Q: What does ML-r²SCAN give for Ho$_{5}$In$_{2}$Pb$_{2}$Ta$_{7}$V$_{6}$ (space group F-43m)?
A: The plasma frequency is 1.5 eV.

Q: What does ML-r²SCAN give for ScCoGa (space group P-62m)?
A: The plasma frequency is 2.2 eV.

Q: What does ML-r²SCAN give for Ru$_{2}$Sn (space group Pnma)?
A: The plasma frequency is 3.5 eV.

Task: estimate the ML-r²SCAN result for CeZr2Zn5In (space group Pmm2).
Answer: plasma frequency 2.6 eV

Q: What does ML-r²SCAN give for B$_{2}$Co$_{3}$Hf (space group P6/mmm)?
A: The plasma frequency is 4.3 eV.

Task: estimate the ML-r²SCAN result for Sc4Zr (space group Cmmm).
Answer: plasma frequency 2.4 eV

Q: What does ML-r²SCAN give for Ca$_{5}$Ir$_{6}$Nb (space group Cmmm)?
A: The plasma frequency is 5.1 eV.

Q: What does ML-r²SCAN give for In14SiNi19Sn7Sb8 (space group I-42d)?
A: The plasma frequency is 4.0 eV.

Task: estimate the ML-r2SCAN+rVV10 result for Se$_{6}$TaZr$_{2}$ (space group C2/m).
Answer: plasma frequency 2.8 eV

Q: What does ML-r²SCAN give for Au$_{2}$Ba$_{4}$Ge$_{3}$Pt$_{6}$ (space group P6/mmm)?
A: The plasma frequency is 3.7 eV.

Task: estimate the ML-r²SCAN result for AuIn$_{2}$Zr$_{3}$ (space group P4/mmm).
Answer: plasma frequency 4.3 eV

Q: What does ML-r²SCAN give for La4Hf2Ti4V6N7 (space group Imma)?
A: The plasma frequency is 2.2 eV.

Q: What does ML-r²SCAN give for IrMn$_{2}$N$_{2}$P (space group P2$_{1}$)?
A: The plasma frequency is 1.5 eV.

Q: What does ML-r²SCAN give for Heusler Ag$_{2}$HoIn?
A: The plasma frequency is 5.1 eV.

Q: What does ML-r²SCAN give for Ni$_{4}$P$_{4}$PaY$_{3}$ (space group C2)?
A: The plasma frequency is 1.5 eV.

Q: What does ML-r²SCAN give for MnPd$_{4}$V (space group P4/mmm)?
A: The plasma frequency is 4.0 eV.